Machine-learning estimates, not calculations

crystal & theory & remark & result \\
\hline
Cmcm ZrGe2(021) on R-3 BiI3(01-12) & ML-predicted r²SCAN+rVV10 & this method failed a lab check: work of separation & separation work 0.5 J/m^2 \\
Fm-3m Al(111) on I4/mmm In(001) & ML-predicted r²SCAN+rVV10 & - & separation work 1.17 J/m^2 \\
ThS2(100)/Ba2PdF6(100) junction & ML-predicted r²SCAN+rVV10 & - & separation work 1.76 J/m^2 \\
K(110)/Ni(100) junction & ML-predicted r²SCAN+rVV10 & - & separation work 1.15 J/m^2 \\
Ni3Sn4(001)/LaCuOSe(102) junction & ML-predicted r²SCAN+rVV10 & this method failed a lab check: work of separation & separation work 1.16 J/m^2 \\
Ti2C(111)/Ba2BiSbO6(10-11) junction & ML-predicted r²SCAN+rVV10 & this method failed a lab check: work of separation & separation work 4.19 J/m^2 \\
Ta2AlC(0001)/ErMg(100) junction & ML-predicted r²SCAN+rVV10 & - & separation work 3.34 J/m^2 \\
Cr2AlC(10-10)/CuInS2(101) junction & ML-predicted r²SCAN+rVV10 & this method failed a lab check: work of separation & separation work 1.42 J/m^2 \\
P4/mbm V3B2(100) on Ibam SiSe2(110) & ML-predicted r²SCAN+rVV10 & this method failed a lab check: work of separation & separation work 2.1 J/m^2 \\
PtCoO2(0001)/BaWO4(112) junction & ML-predicted r²SCAN+rVV10 & this method failed a lab check: work of separation & separation work 1.86 J/m^2 \\
YH2(110)/TiRe(100) junction & ML-predicted r²SCAN+rVV10 & - & separation work 3.03 J/m^2 \\
Ag(001) on C-ended WC(0001) (tungsten carbide structure) & ML-predicted r²SCAN+rVV10 & this method has passed no lab check, and failed one on pairs that react & ideal work of separation (W_sep) 2.57 J/m^2 \\
NbAu2(10-10)/Fe4N(100) junction & ML-predicted r²SCAN+rVV10 & - & separation work 5.1 J/m^2 \\
Ta2Se(001)/AlInN2(010) [wurtzite (10-10)] junction & ML-predicted r²SCAN+rVV10 & this method failed a lab check: work of separation & separation work 0.61 J/m^2 \\
Sn(100)/V3B2(201) junction & ML-predicted r²SCAN+rVV10 & - & separation work 2.46 J/m^2 \\
Pm-3m MgAg(110) on P63/mmc InGaO3(10-12) & ML-predicted r²SCAN+rVV10 & this method failed a lab check: work of separation & separation work 2.21 J/m^2 \\
La2O2S(0001)/KI(100) junction & ML-predicted r²SCAN+rVV10 & - & separation work 0.32 J/m^2 \\
LaPb3(110)/LaPt2(110) junction & ML-predicted r²SCAN+rVV10 & - & separation work 1.94 J/m^2 \\
CaTi2O4(010)/In(001) junction & ML-predicted r²SCAN+rVV10 & - & separation work 1.31 J/m^2 \\
P63/mmc Hf(0001) on Fm-3m LaSb(100) & ML-predicted r²SCAN+rVV10 & - & separation work 1.99 J/m^2 \\
Pt(111)/Hf5Ge3(10-10) junction & ML-predicted r²SCAN+rVV10 & - & separation work 5.49 J/m^2 \\
LaGa2(0001)/Ag5SbS4(010) junction & ML-predicted r²SCAN+rVV10 & this method failed a lab check: work of separation & separation work 2.35 J/m^2 \\
YB2(10-11)/TiSi2(010) [Fddd] junction & ML-predicted r²SCAN+rVV10 & - & separation work 2.55 J/m^2 \\
VN(100)/TmOI(001) junction & ML-predicted r²SCAN+rVV10 & this method failed a lab check: work of separation & separation work 0.45 J/m^2 \\